# ML estimates for materials that may not exist (not simulated directly)

When the ZrO2(111) (baddeleyite type)–TiN(001) interface is calculated with ML-r²SCAN+rVV10 with HSE06 band edges, the n-type barrier height is 0.7 eV.
We ran ML-r²SCAN+rVV10 with HSE06 band edges on the orthorhombic perovskite-structured YAlO3(001)–RuAl(110) interface and found that its n-type barrier height is 3.5 eV.
We ran ML-r²SCAN+rVV10 with HSE06 band edges on the zircon-structured HfSiO4(100)–CoAl(110) interface and found that its n-type barrier height is 2.6 eV.
We ran ML-r²SCAN+rVV10 with HSE06 band edges on Co(0001) on HfO2(100) (polar orthorhombic hafnia structure) and found that its n-type barrier height is 2.1 eV.
We ran ML-r²SCAN+rVV10 with HSE06 band edges on Pd(001) on SiC(11−20) (4H structure) and found that its n-type barrier height is 1.8 eV.
When Ca(111) on La2SiO5(−101) (X1 oxyorthosilicate structure) is calculated with ML-r²SCAN+rVV10 with HSE06 band edges, the n-type barrier height is 1.3 eV.
When the rock salt-structured BaO(001)–Ta(110) interface is calculated with ML-r²SCAN+rVV10 with HSE06 band edges, the n-type barrier height is -0.1 eV.
When the ZrO2(001) (tetragonal zirconia type)–Bi(0001) interface is calculated with ML-r²SCAN+rVV10 with HSE06 band edges, the n-type barrier height is 1.3 eV.
We ran ML-r²SCAN+rVV10 with HSE06 band edges on the spinel-structured MgAl2O4(001)–Pt(111) interface and found that its n-type barrier height is 4.2 eV.
When the rock salt-structured SrO(110)–Cu(001) interface is calculated with ML-r²SCAN+rVV10 with HSE06 band edges, the n-type barrier height is 1.7 eV.
We ran ML-r²SCAN+rVV10 with HSE06 band edges on Cd(0001) on Bi2O3(−101) (bismite structure) and found that its n-type barrier height is 1.3 eV.
We ran ML-r²SCAN+rVV10 with HSE06 band edges on the fluorite-structured CeO2(110)–CuAu(101) interface and found that its n-type barrier height is 1.1 eV.
We ran ML-r²SCAN+rVV10 with HSE06 band edges on the fluorite-structured CeO2(110)–CuPd(110) interface and found that its n-type barrier height is 1.1 eV.
When the TiO2(101) (rutile type)–Sc(0001) interface is calculated with ML-r²SCAN+rVV10 with HSE06 band edges, the n-type barrier height is 0.4 eV.
We ran ML-r²SCAN+rVV10 with HSE06 band edges on Pt3Sn(111) on AlPO4(10−12) (berlinite structure) and found that its n-type barrier height is 3.5 eV.
We ran ML-r²SCAN+rVV10 with HSE06 band edges on the In2O3(110) (bixbyite type)–V(110) interface and found that its n-type barrier height is -0.6 eV.